Neural-network predictions for materials that may not exist:

At the ML-r2SCAN+U level, K4Ca3MnO16 (#14) shows a modulus of elasticity of 65 GPa.
According to ML-r2SCAN+rVV10, CuInTe4 (#10) has a modulus of elasticity of 45.7 GPa.